Surrogate-model predictions for possibly hypothetical materials:

- orthorhombic OGa2 (space group Imma): ML-r2SCAN meta-GGA shear modulus 31.8 GPa
- hexagonal LiNiSn (space group P-6m2): ML-PBEsol+SOC phonon-limited resistivity at 300 K 14.6 μΩ cm
- triclinic C10H17NO5S (space group P-1), neutral vacant N site, N-rich: ML-r2SCAN meta-GGA defect formation energy 2.34 eV
- amorphous Al64La30Hf6 oxynitride with 19% N: ML-r2SCAN with HSE06's shift (remark: a learned potential made the glass; this method failed a lab check) predicted Tauc gap 4.51 eV
- 1L-GeS in contact with Al(110): ML-r2SCAN+rVV10 with HSE06 band edges (remark: this method failed a lab check) electron barrier 0.88 eV
- orthorhombic Hf(SO4)2·4H2O (space group Fddd): ML-r2SCAN+rVV10 (remark: without LO-TO splitting) top optical phonon 3599 cm-1
- orthorhombic Ca2B2O5 (dicalcium diborate) (space group P2_12_12_1), (301)-oriented surface: ML-r2SCAN meta-GGA ionization energy 5.55 eV
- Zn3In3Pd14W (space group C2/c): ML-r2SCAN meta-GGA plasma frequency 3.19 eV